# ML estimates for known or invented materials (not first-principles results)

Al<sub>5</sub>Ag<sub>5</sub>MgGa in I4/mmm, #139; ML-r²SCAN; modulus of elasticity in shear: 26.1 GPa
LaAcB<sub>2</sub>O<sub>6</sub>(110) surface in C2/c, #15; ML-r²SCAN; ionization potential: 5.89 eV
PdBe<sub>5</sub>Te<sub>6</sub> in P4<sub>2</sub>/mmc, #131, vacancy on the beryllium sublattice (V<sub>Be</sub>); ML-r2SCAN with HSE06 band edges (remark: further charges may be stable); (0/-) level relative to the valence band maximum: 0.25 eV
amorphous Al66Si34 oxynitride with 30% N; ML-r²SCAN (remark: a learned potential made the glass); static dielectric constant: 8.2
NpLaN<sub>2</sub>Te in I2<sub>1</sub>3, #199; ML-r²SCAN; electron effective mass m*: 5.8 m_0
CrLa<sub>3</sub>N<sub>5</sub> in I4/mcm, #140; ML-r²SCAN; electron effective mass m*: 1.34 m_0
HfO<sub>2</sub>/crystalline Cu<sub>3</sub>Re interface, interfacial oxygen 4.5 nm⁻²; ML-r²SCAN (remark: a learned potential made the glass; this method failed a lab check); Φ<sub>m</sub>,eff: 5.04 eV
BiGaTiS5 in C2/c; ML-r²SCAN; effective mass of a hole (m*<sub>h</sub>): 0.60 m_0
Mn<sub>5</sub>Ge<sub>8</sub>Bi<sub>4</sub>P<sub>4</sub>(100) surface in P4/mnc, #128; ML-r²SCAN; E<sub>vac</sub> − E<sub>F</sub>: 4.49 eV
Ca2CuUS5 in P-421m, S on U's site, in the growth that favours it most; ML-r2SCAN+rVV10 with HSE06 band edges (remark: further charges may be stable); formation energy with the Fermi level at midgap: 2.04 eV
interface between Fe (110) and Ti<sub>2</sub>N (110); ML-r2SCAN+rVV10 (remark: this method failed a lab check); work of separation: 3.57 J/m^2
InAu<sub>4</sub>Pd in I4/m, #87; ML-r²SCAN; free-carrier plasma frequency: 7.10 eV
amorphous ZnBiLaNbO<sub>x</sub> (Zn:Bi:La:Nb = 48:35:10:7); ML-r2SCAN with HSE06's shift (remark: a learned potential made the glass; this method failed a lab check); estimated Tauc optical gap: 3.26 eV
In<sub>2</sub>TeSe<sub>4</sub> in I4/m, #87; ML-r²SCAN; estimated bandgap energy: 1.67 eV
Ru (10-11) contact to ML WSi<sub>2</sub>N<sub>4</sub>; ML-r2SCAN+rVV10 with HSE06 band edges (remark: this method failed a lab check); n-type Schottky barrier height: 0.61 eV
strontium selenide in P4<sub>2</sub>/m, #84, vacancy on the selenium sublattice (V<sub>Se</sub>); ML-DD-RSH-CAM (remark: further charges may be stable); (+/0) level relative to the valence band maximum: 2.95 eV